Rough figures, taken from calculations and perturbed at random.

System: the C_O–Ta_Hf pair in polar orthorhombic HfO2 (#29) (remark: some electrons of C_O–Ta_Hf(-5) may be the host's own; C_O–Ta_Hf(-5) may not be converged); functional: approximate HSE06 hybrid DFT; transition level below conduction band (-3/-5): about 0.17 eV.
Result for Pd(111) on PdCoO2(01−12), approximate r2SCAN+rVV10 level, work of separation: 2.32 J/m².
We report the approximate r2SCAN+rVV10 with HSE06 band edges valence offset (film less substrate) for I4/mmm Bi2O2Se(101) on R-3m RbLuO2(0001) as -1.3 eV.
As for orthorhombic W2C(010) on rhombohedral CaCN2(01-12) (remark: this method failed a lab check: a barrier's change between two metals on one substrate), the hole barrier with approximate r2SCAN+rVV10 with HSE06 band edges comes out at 2.76 eV.
Q: What is the approximate r2SCAN meta-GGA binding energy (positive if they attract) (F_O(+1) + H_i(+1) → F_O–H_i(+2)) for the F_O–H_i pair in sinoite (Si2N2O)? A: about -0.8 eV.
Within approximate HSE06 hybrid DFT, the transition level below conduction band (+2/0) for the B_Mg–B_Mg pair in MgO (#225) comes to about 2.88 eV.
Question: For the Zr_Hf–Zr_Hf pair in baddeleyite-type HfO2, what is the transition level below conduction band (0/-1) in approximate HSE06 hybrid DFT? Answer: 0.5 eV.
The approximate HSE06 hybrid DFT data give the metastable transition level above valence band (+1/0) for S on C's site next to interstitial N in 4H-SiC (P63mc) as 2.72 eV.
The approximate r2SCAN+rVV10 with HSE06 band edges functional places the electron barrier for R-3m Bi(0001) on F-43m GaAs(110) (remark: this method failed a lab check: a barrier's change between two metals on one substrate) at 1.02 eV.
The electron barrier from the lower sheet into the upper obtained with approximate r2SCAN+rVV10 with HSE06 band edges for PtSeTe on WSe2 is 0.01 eV.
[approximate r2SCAN meta-GGA] The shift of the band offsets (Al0.5Ga0.5As less GaAs) for Fe in place of Al or Ga at the interface of Al0.5Ga0.5As on GaAs(001) (1.56×10¹⁴ per cm²) is about 0.0 eV.
Property: energy relative to the main interface site (as an interstitial, in the interface); system: interstitial H at the Si0.5Ge0.5/Ge(001) interface (areal density 1.55 × 10¹⁴ cm⁻²) (remark: the alloy is an ordered stand-in); approximate HSE06 hybrid DFT value: 0.00 eV.
If you need the shift of the electron barrier for substitutional P on Si site 1 (2 Ge and 2 Si neighbours) in plane 4 of the a-Ti0.50(Si,Ge)0.50/Si0.5Ge0.5 contact (wide sample 4), approximate r2SCAN (Ansatz, on VASP's structure) gives about -0.1 eV.
With the approximate r2SCAN+rVV10 functional, the work of separation for a film of tetragonal Mo2N(001) on cubic PbS(100) (remark: this method failed a lab check: work of separation) works out to 2.1 J/m².
Applied to interstitial oxygen at the interface of germanium grown on (110)-oriented silicon (areal density 1.59 × 10¹⁴ cm⁻²), approximate HSE06 hybrid DFT gives the partition energy (inside Ge less inside Si) as 1.6 eV.
The value we adopt for the approximate r2SCAN meta-GGA partition energy (inside GaP less inside Si) of interstitial O at the GaP/Si(001) interface (areal density 1.69 × 10¹⁴ cm⁻²) is about 1.4 eV.
Method: approximate r2SCAN+rVV10; property: unrelaxed work of separation; structure: SnSe monolayer in contact with Ta2Se; value: 0.5 J/m².
